Machine-learning estimates, not calculations

ML-predicted HSE06 run on 4H-silicon carbide, interstitial iron atom neighboring an interstitial hydrogen atom (remark: shallow levels aren't counted) finished: charge-state transition level (0/-1) under the CBM = 0.17 eV
estimated HSE06 run on θ-aluminum oxide in C2/m, #12, carbon on the oxygen site neighboring magnesium on the aluminum site finished: Eb (> 0 is attractive) for neutral pair from neutral constituents = 2.28 eV
ML-HSE06 run on β-Si3N4 in P63/m, As on N's site next to Fe on Si's site (remark: shallow levels aren't counted) finished: charge-state transition level (+1/0) referenced to the VBM = 1.36 eV
ML-estimated HSE06 run on zinc-blende gallium(III) arsenide, beryllium on the gallium site neighboring sodium on the gallium site finished: Eb (> 0 is attractive) for EF at the VBM = 0.4 eV
ML-predicted HSE06 run on alpha-quartz germania, aluminum on the germanium site neighboring zinc on the germanium site (remark: shallow levels aren't counted) finished: charge-state transition level (-2/-3) under the CBM = 1.61 eV
surrogate HSE06 run on rhombohedral LAO in R-3c, #167, carbon on the lanthanum site neighboring an oxygen-on-aluminum antisite defect (remark: shallow levels aren't counted) finished: charge-state transition level (+1/0) referenced to the VBM = 2.95 eV
estimated HSE06 run on wurtzite zinc(II) oxide, chlorine on the oxygen site neighboring an interstitial copper atom finished: Eb (> 0 is attractive) for neutral pair from neutral constituents = -0.44 eV
surrogate HSE06 run on hexagonal gallium(III) nitride, tungsten on the gallium site neighboring an interstitial fluorine atom finished: Eb (> 0 is attractive) for (W_Ga-F_i)^+2 formed from W_Ga^+3 + F_i^-1 = 1.69 eV
estimated HSE06 run on diamond cubic silicon, carbon substitutional neighboring an interstitial vanadium atom finished: Eb (> 0 is attractive) for (C_Si-vanadium_i)^0 formed from C_Si^0 + vanadium_i^0 = 0.26 eV
ML-predicted HSE06 run on HfZrO4 in Pc, N on O's site next to a vacancy of Hf, an ordered alloy (remark: shallow levels aren't counted) finished: charge-state transition level (-2/-3) referenced to the VBM = 2.91 eV
estimated HSE06 run on rock-salt magnesia, germanium on the magnesium site neighboring phosphorus on the oxygen site finished: Eb (> 0 is attractive) for (Ge_Mg-P_O)^+1 formed from Ge_Mg^+2 + P_O^-1 = 2.59 eV
ML-HSE06 run on hexagonal boron nitride, gallium on the boron site neighboring lithium on the boron site (remark: shallow levels aren't counted) finished: charge-state transition level (-1/-2) referenced to the VBM = 2.91 eV
ML-predicted HSE06 run on monoclinic hafnia, manganese on the hafnium site neighboring nitrogen on the oxygen site (remark: shallow levels aren't counted) finished: charge-state transition level (+1/0) referenced to the VBM = 2.13 eV
ML-HSE06 run on rutile stannic oxide in P4_2/mnm, #136, iron on the tin site neighboring nitrogen on the oxygen site finished: Eb (> 0 is attractive) for (Fe_Sn-N_O)^+1 formed from Fe_Sn^+1 + N_O^0 = 0.51 eV
surrogate HSE06 run on Si2N2O (disilicon dinitride oxide) in Cmc2_1, #36, lutetium on the silicon site neighboring an interstitial fluorine atom finished: Eb (> 0 is attractive) for (Lu_Si-F_i)^-2 formed from Lu_Si^-1 + F_i^-1 = 0.13 eV
ML-estimated r²SCAN run on SiGe in F-43m, Mn migration by the interstitial mechanism, ordered zinc-blende, charge +3 finished: migration barrier = 0.98 eV